Surrogate-model predictions

* cubic InTe (111)/hexagonal BaAl2O4 (0001): ML-predicted r2SCAN+rVV10 (remark: this method failed a lab check: work of separation) work per unit area to separate the interface into two free surfaces 0.71 J/m2
* tetragonal V8N (100)/TiO2 (100) (P42/mnm): ML-predicted r2SCAN+rVV10 (remark: this method failed a lab check: work of separation) work per unit area to separate the interface into two free surfaces 2.77 J/m2
* hexagonal Ti3AlC2 (0001)/rhombohedral MoS2 (0001): ML-predicted r2SCAN+rVV10 (remark: this method failed a lab check: work of separation) work per unit area to separate the interface into two free surfaces 2.89 J/m2
* P4/mmm FePt(100) on I-42m Cu2CdSnTe4(001): ML-predicted r2SCAN+rVV10 (remark: this method failed a lab check: work of separation) work per unit area to separate the interface into two free surfaces 2.28 J/m2
* P-6m2 TaN(11-20) on Amm2 BaTiO3(100): ML-predicted r2SCAN+rVV10 (remark: this method failed a lab check: work of separation) work per unit area to separate the interface into two free surfaces 3.09 J/m2
* cubic YB12 (111)/hexagonal SrPd5 (0001): ML-predicted r2SCAN+rVV10 work per unit area to separate the interface into two free surfaces 4.62 J/m2
* hexagonal La (0001)/trigonal CaI2 (0001): ML-predicted r2SCAN+rVV10 (remark: this method failed a lab check: work of separation) work per unit area to separate the interface into two free surfaces 0.28 J/m2
* Pb(001) on B-ended Mo2B(001) (CuAl2 structure): ML-predicted r2SCAN+rVV10 (remark: this method has passed no lab check, and failed one on pairs that react) reversible work per unit area to separate the interface into two free surfaces 1.6 J/m2
* monoclinic Cu6Sn5 (001)/cubic Ge (100): ML-predicted r2SCAN+rVV10 (remark: this method failed a lab check: work of separation) work per unit area to separate the interface into two free surfaces 1.71 J/m2
* cubic AlSb (100)/orthorhombic Ba2In2O5 (100): ML-predicted r2SCAN+rVV10 work per unit area to separate the interface into two free surfaces 4.1 J/m2
* Pnma CaZrO3(100) on R-3m Ba3V2O8(01-12): ML-predicted r2SCAN+rVV10 work per unit area to separate the interface into two free surfaces 1.16 J/m2
* orthorhombic CaTiO3 (001)/cubic CuBr (110): ML-predicted r2SCAN+rVV10 work per unit area to separate the interface into two free surfaces 0.79 J/m2